TaB on Si(001); ML-r2SCAN with HSE06 band edges (remark: this method failed a lab check); n-type Schottky barrier height: 0.5 eV
ZrCu5 on Ge(110); ML-r2SCAN with HSE06 band edges (remark: this method failed a lab check); n-type Schottky barrier height: 0.4 eV
Zr<sub>3</sub>In on 6H-SiC(0001); ML-r2SCAN with HSE06 band edges (remark: this method failed a lab check); n-type Schottky barrier height: 0.7 eV
Co<sub>2</sub>B on Ge(111); ML-r2SCAN with HSE06 band edges (remark: this method failed a lab check); n-type Schottky barrier height: 0.6 eV